alpha-tungsten, dilute-limit Cu incorporation by ML-r2SCAN meta-GGA → heat of solution ΔH_sol from the pure element 1.63 eV
MoMn₃AlAs₄ in No. 40, (110) surface by ML-r2SCAN meta-GGA → energy of hydrogen adsorption with the regularized-restored SCAN (r²SCAN) functional -0.33 eV
Al0.1875Ga0.8125N/In0.0625Ga0.9375N on ZnO(0001) by ML-HSE06 + spin-orbit coupling (remark: this method failed a lab check) → ΔE_c (In₀.₀₆₂₅Ga₀.₉₃₇₅N relative to Al₀.₁₈₇₅Ga₀.₈₁₂₅N) -0.35 eV
Sc3Ti3Fe2Pd12 in P63/mmc, (0001) surface by ML-r2SCAN meta-GGA → E_surf 1.57 J/m²
CuAu(101) deposited on SrO-ended cubic perovskite-type SrTiO₃(001) by ML-r2SCAN+rVV10 (remark: this method failed a lab check) → separation work 0.82 J/m²
amorphous Sb-Ge-Pb-As (29 at.% Ge, 28 at.% Pb and 13 at.% As, balance Sb) by ML-r2SCAN+rVV10 (remark: a learned potential made the glass) → Young's modulus E 36.3 GPa
Pt₃Sn(111) contact to ML Bi₂Te₃ by ML-r2SCAN+rVV10 with HSE06 band edges (remark: this method failed a lab check) → electron Schottky barrier -0.49 eV
Ru(0001) deposited on molybdenum disilicide-type WSi₂(101) by ML-r2SCAN+rVV10 (remark: this method failed a lab check) → separation work 4.66 J/m²
amorphous Hf-Si-Zr-O (cation ratio Hf:Si:Zr = 67:22:11) by ML-r2SCAN+rVV10 (remark: a learned potential made the glass) → Young's modulus E 126 GPa
SrBe(TaO₄)F in No. 14 by ML-HSE06 hybrid DFT → ion-clamped dielectric constant 3.27
amorphous Si69Ta31 oxide by ML-r2SCAN meta-GGA (remark: a learned potential made the glass) → formation energy E_f -2.93 eV atom⁻¹
amorphous SiBAlON (23.7 at.% Si, 15.6 at.% B, 5.4 at.% Al, 8.3 at.% O and 47 at.% N) by ML-r2SCAN+rVV10 (remark: a learned potential made the glass) → ΔE_f -1.29 eV atom⁻¹
Y₃In₈Ge₃Te₄S₆ in No. 120 by ML-r2SCAN+rVV10 → estimated energy gap 0.00 eV
K5AuO2I2 in Pbam by ML-r2SCAN+rVV10 → electron effective mass m* 0.78 m₀
K₂LiCrF₆ in No. 4 by ML-r2SCAN+rVV10 (remark: without LO-TO splitting) → maximum zone-center phonon frequency (no LO-TO splitting) 610 cm-1
Ru(0001) (P6₃/mmc) on top of Mo₅Si₃(110) (I4/mcm), coincidence cell 4 by ML-r2SCAN+rVV10 (remark: this method failed a lab check) → ideal work of separation (W_sep) 5.21 J/m²
Mg₂Al₂Se₅ in No. 164 by ML-r2SCAN meta-GGA → compression modulus 30.3 GPa
Cu2Co3In5 in P4/mmm by ML-r2SCAN meta-GGA → compression modulus 103 GPa
Ga₄SiSb₂Se in No. 121 by ML-r2SCAN+rVV10 → isotopically pure average lattice thermal conductivity at room temperature (r2SCAN, BTE) 10.3 W m-1 K-1
Mg₃Al₂TlSb₄P in No. 14, antisite aluminum on the thallium sublattice, growth conditions giving the lowest defect formation energy by ML-r2SCAN+rVV10 with HSE06 band edges (remark: further charges may be stable) → ΔH_f (E_F = E_VBM + E_g/2) 1.13 eV
Cd3ZnBe2S6 in I-42d by ML-r2SCAN and r2SCAN+rVV10 → static dielectric constant 8.8
Mn₂Ga₁₀Fe₂Si₉Ir₃ in No. 147 by ML-r2SCAN meta-GGA → bare plasma frequency ω_pl 2.23 eV
Mn₂InTiTe₅ in No. 11, (10-1) surface by ML-RPBE → OH adsorption energy (RPBE) 0.18 eV
ZrRhAl₂ in No. 63 by ML-r2SCAN meta-GGA → ρ(300 K) 29.0 μΩ cm